Rough figures, taken from calculations and perturbed at random.

This section concerns Zn_i diffusion in monoclinic ZrO2 (P2_1/c, 2+ charge state), whose migration barrier (within the (1 0 0) plane) in approximate HSE06 is about 2.28 eV.
In the case of Pd_i diffusion in 4H-SiC (P6_3mc, neutral charge state), the migration barrier (within the (0 0 1) plane) from approximate HSE06 is about 0.7 eV.
System: vacancy-assisted diffusion of substitutional S on O sites in zircon-type ZrSiO4 (I4_1/amd, 2+ charge state); functional: approximate r2SCAN; migration barrier (in all three dimensions): about 2.8 eV.
Evaluating the migration barrier (in all three dimensions) for P_i diffusion in diamond-cubic Ge (Fd-3m, 1+ charge state) with approximate r2SCAN gives 0.09 eV.
Approximate r2SCAN puts the migration barrier (within the (0 0 1) plane) for Sb_i diffusion in wurtzite GaN (P6_3mc, 3+ charge state) (remark: In r2SCAN another form that isn't compact lies up to 0.1 eV below the one that the barrier counts from) at 1.3 eV.
Property: migration barrier (in all three dimensions); system: vacancy-assisted diffusion of substitutional Ga on Al sites in zincblende AlAs (F-43m, 3- charge state); approximate HSE06 value: about 1.97 eV.
For vacancy-assisted diffusion of substitutional W on Ti sites in rutile TiO2 (P4_2/mnm, 2- charge state), the approximate r2SCAN migration barrier (along [0 0 1]) is about 2.5 eV.
